Estimated by a model fitted to DFT

surrogate r²SCAN+rVV10 run on film of Sr2TiO4(110) (I4/mmm) on ScAlN2(110) (Pmc21) [wurtzite (10-10)] finished: work of separation = 1.7 J/m²
surrogate r²SCAN+rVV10 run on Pm-3m ZrIr3(100) on Pnma Ru4Si3(001) finished: work of separation = 4.65 J/m²
surrogate r²SCAN+rVV10 run on film of Nb3Ge(111) (Pm-3n) on La(0001) (P63/mmc) finished: work of separation = 2.81 J/m²
surrogate r²SCAN+rVV10 run on film of MoP(10-11) (P-6m2) on Tl(10-10) (P63/mmc) finished: work of separation = 1.78 J/m²
surrogate r²SCAN+rVV10 run on film of Pd3Te2(010) (Cmcm) on MnIr(112) (P4/mmm) finished: work of separation = 3 J/m²
surrogate r²SCAN+rVV10 run on film of Zn2PN3(100) (Cmc21) on CuAlO2(11-20) (P63/mmc) finished: work of separation = 1.73 J/m²
surrogate r²SCAN+rVV10 run on film of GeO2(101) (P42/mnm) on InPO4(010) (Cmcm) finished: work of separation = 0.61 J/m²
surrogate r²SCAN+rVV10 run on film of MoS2(0001) (R3m) on LaTaO4(100) (P21/c) finished: work of separation = 0.47 J/m²
surrogate r²SCAN+rVV10 run on film of MgMoN2(0001) (P63/mmc) on Li2O(111) (Fm-3m) finished: work of separation = 2.75 J/m²
surrogate r²SCAN+rVV10 run on film of Er(0001) (P63/mmc) on Sr(10-10) (P63/mmc) finished: work of separation = 1.4 J/m²
surrogate r²SCAN+rVV10 run on film of NbIr(101) (P4/mmm) on Na(110) (Im-3m) finished: work of separation = 1.41 J/m²
surrogate r²SCAN+rVV10 run on film of BeO(0001)A (P63mc) on SrSb2O6(11-20) (P-31m) finished: work of separation = 2.5 J/m²
surrogate r²SCAN+rVV10 run on film of Pd3Te2(010) (Cmcm) on Rb2S(110) (Fm-3m) (remark: this method failed a lab check: work of separation) finished: work of separation = 0.76 J/m²
surrogate r²SCAN+rVV10 run on film of Ni2In3(10-10) (P-3m1) on AlTi4N3(0001) (P63/mmc) finished: work of separation = 4.04 J/m²
surrogate r²SCAN+rVV10 run on film of Ru(0001) (P63/mmc) on FeRh(110) (Pm-3m) finished: work of separation = 4.63 J/m²
surrogate r²SCAN+rVV10 run on film of SmRh(111) (Pm-3m) on Na(111) (Im-3m) finished: work of separation = 1.37 J/m²
surrogate r²SCAN+rVV10 run on film of BaPd(010) (Cmcm) on LuPd(110) (Pm-3m) finished: work of separation = 1.48 J/m²
surrogate r²SCAN+rVV10 run on film of V(100) (Im-3m) on Cu3Au(100) (Pm-3m) finished: work of separation = 3.48 J/m²
surrogate r²SCAN+rVV10 run on film of HfO2(001) (P42/nmc) on GaF3(01-12) (R-3c) finished: work of separation = 1.7 J/m²
surrogate r²SCAN+rVV10 run on film of TaN(100) (Fm-3m) on KBrO3(11-20) (R3m) (remark: this method failed a lab check: work of separation) finished: work of separation = 3.92 J/m²
surrogate r²SCAN+rVV10 run on Cmcm ZrSi(010) on P63/mmc Ru(10-11) finished: work of separation = 5.02 J/m²
surrogate r²SCAN+rVV10 run on film of Ba3SnO(110) (Pm-3m) on MoC(11-20) (P-6m2) finished: work of separation = 1.25 J/m²
surrogate r²SCAN+rVV10 run on film of NdMg2(100) (Fd-3m) on TbAs(100) (Fm-3m) finished: work of separation = 1.92 J/m²
surrogate r²SCAN+rVV10 run on film of TiB2(10-11) (P6/mmm) on Al(110) (Fm-3m) finished: work of separation = 2.65 J/m²